These calculated values have been blurred a little, so none is exact

CuAu-I ordered InGaAs₂ (P4̄m2), Te substituting for As paired with a H interstitial, ordered alloy / approximate HSE06 (remark: the host may rearrange around Te_As–H_i(0)) / (2+/0) thermodynamic transition level above the valence band edge: -0.03 eV